{"compound": "GaZr2Mg", "space_group": "No. 140", "system": "(100) slab", "method": "ML-r2SCAN", "E_surf [J/m²]": 1.54}
{"compound": "Cu/β-Ga2O3(010) contact", "method": "ML-r2SCAN with HSE06 band edges", "remark": "this method failed a lab check", "n-type Schottky barrier [eV]": 1.22}
{"compound": "amorphous Ge27Sb9Te51Se13", "method": "ML-HSE06", "remark": "a learned potential made the glass", "estimated bandgap without tail states [eV]": 1.35}
{"compound": "Ni8Cu3ScSb3H", "space_group": "No. 38", "method": "ML-r2SCAN", "E_form [eV/atom]": -0.17}
{"compound": "SnLa2O5", "space_group": "No. 33", "system": "neutral vacancy on the Sn sublattice, μ_Sn at the Sn-rich limit", "method": "ML-r2SCAN", "formation energy E_f [eV]": 8.51}
{"compound": "Sr2LaTaO6", "space_group": "P21/c", "method": "ML-r2SCAN+rVV10", "B_0 [GPa]": 136}
{"compound": "InCd2Se3", "space_group": "No. 9", "method": "ML-r2SCAN", "estimated energy band gap [eV]": 0.00}
{"compound": "metallic rhodium", "system": "isolated Pt solute atom", "method": "ML-r2SCAN", "heat of solution with respect to the pure elemental solute [eV]": -0.08}